# Neural-network predictions for possibly hypothetical materials (not simulated directly)

Calculations on AgNiF5 in C2/c with ML-HSE06 yield a birefringence Δn of 0.85.